Machine-learning estimates, not calculations

Cmcm HfGe2(001) on Fm-3m Au(111) | surrogate r2SCAN+rVV10 | ideal work of separation (W_sep): 2.18 J m-2
I4/mcm Mo5Si3(110) on Ibam Ba2ZnSb2(010) | surrogate r2SCAN+rVV10 (remark: this method failed a lab check: work of separation) | ideal work of separation (W_sep): 1.33 J m-2